Values estimated by a neural network for real and hypothetical materials (not first-principles results):

Within ML-r2SCAN meta-GGA, orthorhombic potassium sodium indium phosphide (K2NaInP2) (Ibam) is found to have an isotopically pure average lattice thermal conductivity at 300 K (r2SCAN, BTE) of 1.9 W/(m K).
Within ML-r²SCAN+rVV10 with HSE06 band edges, single-layer GeSe in contact with ZrC (100) (remark: this method failed a lab check) is found to have an electron injection barrier of 1.1 eV.
Sn0.6Ge0.22In0.18O1.91 glass was studied in ML-r²SCAN+rVV10 (remark: a learned potential made the glass), where its ρ equals 6.2 g/cm^3.
Within ML-HSE06 hybrid DFT, tetragonal Cs3Sr2Br2Cl5 (I4/mmm) is found to have an estimated energy gap of 6.0 eV.